Estimates, from a fitted model

# ML-estimated band gap [electron-volts]; ML-estimated highest phonon frequency [cm⁻¹]; ML-estimated incompressibility [gigapascals]
Co₂GeSe₄: 0.80 290 66
PtS₁.₇₅Se₀.₂₅: 0.9 350 51
N0.4Cl1.6O3: 3.5 1600 13
BaCu₂GeO₂Se₂: 2.3 630 62
monoclinic K₃LaB₂O₆ (P2₁/c, monoclinic): 5.2 1300 56
Sr0.75Ba0.25RuTeO6: 1.2 760 90
CuAlAs₂Se₆: 1.3 380 29
cubic Li₁₃Si₃PS₁₆ (P4̄3n, cubic): 3.6 630 37
orthorhombic Ba₂GdIn₀.₉Al₀.₁Te₅ (Cmc2₁, orthorhombic): 1.4 220 31
MgAsP (Cc): 1.7 420 47
Tb₂SiS₀.₇Se₀.₃O₄: 3.6 930 130
orthorhombic NdFe₂BiO₆ (Pnma, orthorhombic): 1.9 660 150
CdBrCl: 5.0 220 22
LiGa₀.₉Al₀.₁Si: 0.8 390 60
K₂Cu₂GeSe₄: 1.9 290 28
Tl₂As₂Se₆Ge: 1.3 280 23
Cs₂InGa₃S₇: 3.2 430 25
Si₀.₁In₀.₉S₂Cu₀.₅₅: 1.6 470 62
Os₀.₇₁Ru₀.₂₉AsS: 1.2 460 160
GaGe₄Te₇: 0.73 250 29
InGa₂Sb₃: 0.47 220 54
BaCa₂Si₂O₇: 6.6 1000 90
Ba₂B₆Li₄O₁₃: 6.3 1400 53
K₁.₄Na₀.₆PdSe₁₀: 1.6 290 18
Ca(LaO2)2: 5.2 570 100
MgCu2SnSe4 (P31): 1.2 290 56
CuMn₀.₀₂Fe₀.₉₈S₂: 0.51 360 73
Cs2AgBi(PtBr2)2: 1.3 220 29
Li4H5Ba5SI3.97Br0.03N: 3.1 1000 28
Mn₂W₃O₈: 1.7 770 160
Nd0.1Rh0.9SeI: 0.80 280 42
Cs2VAgSe4 (Fddd): 1.4 350 17